Estimates for ideal, clean interfaces

cubic CoAl (110) grown on bixbyite-type Pr2O3 (110); ML-predicted r2SCAN+rVV10 (remark: this method failed a lab check: work of separation); work of separation per unit area 1.59 J/m2
Im-3m Li(100) on R-3m RbSmO2(10-11); ML-predicted r2SCAN+rVV10 (remark: this method failed a lab check: work of separation); work of separation per unit area 0.62 J/m2
P63/mmc V2AlC(0001) on P-3m1 Ag2F(10-10); ML-predicted r2SCAN+rVV10; work of separation per unit area 3.25 J/m2
ferroelectric orthorhombic HfO2 (110) grown on rhombohedral CdCN2 (01-12); ML-predicted r2SCAN+rVV10; work of separation per unit area 1.73 J/m2
Im-3m Nb(110) on Cmmm Ta5B6(010); ML-predicted r2SCAN+rVV10; work of separation per unit area 5.89 J/m2
hexagonal TaS2 (0001) grown on tetragonal CuInSe2 (103); ML-predicted r2SCAN+rVV10 (remark: this method failed a lab check: work of separation); work of separation per unit area 0.37 J/m2
B2 TbZn (111) grown on orthorhombic Li2PdO2 (011); ML-predicted r2SCAN+rVV10 (remark: this method failed a lab check: work of separation); work of separation per unit area 2.29 J/m2
tetragonal Nb4O5 (100) grown on cubic Laves phase MgCu2 (100); ML-predicted r2SCAN+rVV10; work of separation per unit area 2.83 J/m2
cubic Ir (100) grown on hexagonal LaGa2 (10-12); ML-predicted r2SCAN+rVV10; work of separation per unit area 4.05 J/m2
hexagonal LiPd (0001) grown on tetragonal Mo5Ge3 (100); ML-predicted r2SCAN+rVV10; work of separation per unit area 2.48 J/m2
hexagonal MoC (11-20) grown on orthorhombic PdGe (011); ML-predicted r2SCAN+rVV10; work of separation per unit area 2.52 J/m2
tetragonal Nb3Si (110) grown on tetragonal Ta5Si3 (110); ML-predicted r2SCAN+rVV10; work of separation per unit area 4.87 J/m2
tetragonal Ni3P (110) grown on hexagonal KSnAs (10-10); ML-predicted r2SCAN+rVV10 (remark: this method failed a lab check: work of separation); work of separation per unit area 1.29 J/m2
monoclinic CuAl (001) grown on tetragonal RbN3 (101); ML-predicted r2SCAN+rVV10 (remark: this method failed a lab check: work of separation); work of separation per unit area 0.73 J/m2
B2 PrHg (110) grown on cubic Bi2Sn2O7 (110); ML-predicted r2SCAN+rVV10 (remark: this method failed a lab check: work of separation); work of separation per unit area 2.66 J/m2
P42/mnm RuO2(100) on P42/nmc HfO2(100); ML-predicted r2SCAN+rVV10 (remark: this method failed a lab check: work of separation); work of separation per unit area 1.61 J/m2
hexagonal MoN (10-10) grown on hexagonal Re (0001); ML-predicted r2SCAN+rVV10; work of separation per unit area 4.17 J/m2
tetragonal TiAl (110) grown on L12 Ni3Si (100); ML-predicted r2SCAN+rVV10; work of separation per unit area 4.98 J/m2
Fm-3m NiSi2(111) on Cmcm ScSi(010); ML-predicted r2SCAN+rVV10; work of separation per unit area 2.12 J/m2
rhombohedral RbTmO2 (0001) grown on 6H SiC (0001)B; ML-predicted r2SCAN+rVV10; work of separation per unit area 0.8 J/m2
orthorhombic PtSi (100) grown on face-centered cubic Pd (110); ML-predicted r2SCAN+rVV10; work of separation per unit area 4.4 J/m2
cubic PdCu3 (110) grown on rhombohedral SbI3 (01-12); ML-predicted r2SCAN+rVV10 (remark: this method failed a lab check: work of separation); work of separation per unit area 1.47 J/m2
tetragonal Nb5Ge3 (101) grown on tetragonal TaO2 (101); ML-predicted r2SCAN+rVV10; work of separation per unit area 2.95 J/m2
monoclinic Pt3Si (110) grown on cubic ZrIr3 (111); ML-predicted r2SCAN+rVV10; work of separation per unit area 4.74 J/m2
orthorhombic Ru5Si3 (010) grown on hexagonal YSi2 (11-20); ML-predicted r2SCAN+rVV10; work of separation per unit area 3.48 J/m2
tetragonal Tb2O2Te (103) grown on cubic RbAu (110); ML-predicted r2SCAN+rVV10; work of separation per unit area 0.63 J/m2
orthorhombic TiSi (001) grown on chalcopyrite AgGaTe2 (103); ML-predicted r2SCAN+rVV10 (remark: this method failed a lab check: work of separation); work of separation per unit area 1.3 J/m2
Pnnm RuP2(101) on Pnma SrZrO3(010); ML-predicted r2SCAN+rVV10; work of separation per unit area 1.66 J/m2
Pm-3m VIr3(111) on Pnma BaSi2O5(100); ML-predicted r2SCAN+rVV10 (remark: this method failed a lab check: work of separation); work of separation per unit area 0.41 J/m2
cubic TiRu (100) grown on sulvanite-type Cu3VSe4 (100); ML-predicted r2SCAN+rVV10 (remark: this method failed a lab check: work of separation); work of separation per unit area 2.36 J/m2
tetragonal ZrSiSe (001) grown on kesterite-type Cu2ZnSnS4 (100); ML-predicted r2SCAN+rVV10 (remark: this method failed a lab check: work of separation); work of separation per unit area 0.19 J/m2
Ta-terminated TaB2 (0001) covered by Nb (110); ML-predicted r2SCAN+rVV10 (remark: this method has passed no lab check, and failed one on pairs that react); interface separation energy 5.4 J/m2